Estimates for ideal, clean interfaces

When chalcopyrite MgGeAs$_{2}$(001)/orthorhombic BaCeO$_{3}$(010) is calculated with ML-predicted r²SCAN+rVV10, the work of separation is 1.2 J/m².
We ran ML-predicted r²SCAN+rVV10 on cubic FeNi$_{3}$(110)/hexagonal Ti(0001) and found that its work of separation is 5.4 J/m².
When Fm-3m SrF2(111) on Pnma SnS(100) is calculated with ML-predicted r²SCAN+rVV10, the work of separation is 0.3 J/m².
We ran ML-predicted r²SCAN+rVV10 on Fd-3m LaRh2(110) on Fm-3m HfB12(110) and found that its work of separation is 4.6 J/m².
We ran ML-predicted r²SCAN+rVV10 on Pnma GdGaO3(001) on P21/c Sr2B2O5(001) and found that its work of separation is 1.8 J/m².
We ran ML-predicted r²SCAN+rVV10 on monoclinic TaAs$_{2}$(20$\bar{1}$)/orthorhombic TiSi(001) and found that its work of separation is 2 J/m².
We ran ML-predicted r²SCAN+rVV10 on body-centered cubic Na(110)/tetragonal V$_{8}$N(110) and found that its work of separation is 1.3 J/m².
When orthorhombic FeAl$_{3}$Si$_{2}$(001)/cubic BaNbO$_{3}$(100) is calculated with ML-predicted r²SCAN+rVV10, the work of separation is 2.5 J/m².
We ran ML-predicted r²SCAN+rVV10 on cubic LaPt$_{2}$(110)/cubic perovskite RbCaF$_{3}$(110) (remark: this method failed a lab check: work of separation) and found that its work of separation is 1 J/m².
When orthorhombic Zr$_{2}$Se(010)/body-centered tetragonal Pa(101) is calculated with ML-predicted r²SCAN+rVV10, the work of separation is 3 J/m².
We ran ML-predicted r²SCAN+rVV10 on P6/mmm MgB2(10-10) on P63/mmc NiAs(10-10) and found that its work of separation is 1.8 J/m².
When orthorhombic CaSnO$_{3}$(100)/cubic PtP$_{2}$(110) is calculated with ML-predicted r²SCAN+rVV10, the work of separation is 2.4 J/m².
We ran ML-predicted r²SCAN+rVV10 on tetragonal Hf$_{3}$Ge$_{2}$(110)/orthorhombic Sr$_{3}$GeO(100) (remark: this method failed a lab check: work of separation) and found that its work of separation is 1.6 J/m².
When cubic GaAs(110)/cubic AgBr(100) is calculated with ML-predicted r²SCAN+rVV10, the work of separation is 0.4 J/m².
When cubic PrB$_{6}$(111)/cubic Laves phase YRh$_{2}$(111) is calculated with ML-predicted r²SCAN+rVV10, the work of separation is 2.8 J/m².
When P63/mmc Cd(10-11) on Immm RbO(011) is calculated with ML-predicted r²SCAN+rVV10 (remark: this method failed a lab check: work of separation), the work of separation is 0.4 J/m².
We ran ML-predicted r²SCAN+rVV10 on rhombohedral PdCoO$_{2}$(0001)/rhombohedral RbYS$_{2}$(0001) (remark: this method failed a lab check: work of separation) and found that its work of separation is 1 J/m².
When rhombohedral NaBiO$_{3}$(0001)/tetragonal ScPO$_{4}$(110) is calculated with ML-predicted r²SCAN+rVV10, the work of separation is 0.5 J/m².
When CrB-type TaB(010)/t-ZrO$_{2}$(001) is calculated with ML-predicted r²SCAN+rVV10 (remark: this method failed a lab check: work of separation), the work of separation is 3 J/m².
We ran ML-predicted r²SCAN+rVV10 on P6322 Ni3N(0001) on P63/mmc SrAgP(10-10) (remark: this method failed a lab check: work of separation) and found that its work of separation is 2 J/m².
We ran ML-predicted r²SCAN+rVV10 on cubic SrPd$_{2}$(110)/double perovskite Ca$_{3}$WO$_{6}$(010) (remark: this method failed a lab check: work of separation) and found that its work of separation is 1.9 J/m².
When orthorhombic SrCaGe(001)/γ-KNO$_{3}$(11$\bar{2}$0) is calculated with ML-predicted r²SCAN+rVV10, the work of separation is 1 J/m².
When cubic Rb$_{2}$SnCl$_{6}$(111)/rhombohedral BaGeF$_{6}$(11$\bar{2}$0) is calculated with ML-predicted r²SCAN+rVV10, the work of separation is 0.3 J/m².
When hexagonal ZrNi$_{3}$(10$\bar{1}$1)/α-Co$_{2}$Si(100) is calculated with ML-predicted r²SCAN+rVV10, the work of separation is 4.8 J/m².
We ran ML-predicted r²SCAN+rVV10 on β-Ta$_{2}$N(0001)/cubic CdF$_{2}$(110) (remark: this method failed a lab check: work of separation) and found that its work of separation is 2.9 J/m².
We ran ML-predicted r²SCAN+rVV10 on Y(0001)/NaCl(110) (rock salt structure) (remark: this method failed a lab check: a work of adhesion's change between two substrates) and found that its work of separation is 0.8 J/m².
We ran ML-predicted r²SCAN+rVV10 on RuAl(110)/BeO(10$\bar{1}$0) (wurtzite structure) (remark: this method failed a lab check: a work of adhesion's change between two substrates) and found that its work of separation is 1 J/m².
When P-3m1 TiTe2(0001) on R-3 MgPSe3(0001) is calculated with ML-predicted r²SCAN+rVV10 (remark: this method failed a lab check: work of separation), the work of separation is 0.3 J/m².
We ran ML-predicted r²SCAN+rVV10 on La(111)/NaF(110) (rock salt structure) (remark: this method failed a lab check: a work of adhesion's change between two substrates) and found that its work of separation is 0.8 J/m².
When Ag(001)/SrSnO$_{3}$(001) (orthorhombic perovskite structure) is calculated with ML-predicted r²SCAN+rVV10 (remark: this method failed a lab check: a work of adhesion's change between two substrates), the work of separation is 1.2 J/m².
When cubic Co$_{2}$MnSi(110)/hexagonal YGa$_{2}$(10$\bar{1}$1) is calculated with ML-predicted r²SCAN+rVV10, the work of separation is 2.8 J/m².
We ran ML-predicted r²SCAN+rVV10 on Fm-3m ZrB12(100) on P-31m SrSb2O6(10-12) (remark: this method failed a lab check: work of separation) and found that its work of separation is 2 J/m².